ML estimates for materials that may not exist:

Formula & Symmetry & Method & Remark & Result \\
\hline
LiAgMoO$_{4}$ & Pnma & ML-r2SCAN & - & shear modulus 20.6 GPa \\
BaZnS$_{2}$(010) & Pca2$_{1}$ & ML-r2SCAN+rVV10 & - & surface energy 0.62 J/m2 \\
CsScMn$_{4}$Bi$_{2}$O$_{14}$ & C222 & ML-r2SCAN0 & - & predicted band gap 3.33 eV \\
interface between Ru$_{2}$B$_{3}$ and O-terminated diamond(110) & - & ML-r2SCAN with HSE06 band edges & this method failed a lab check & electron barrier 3.39 eV \\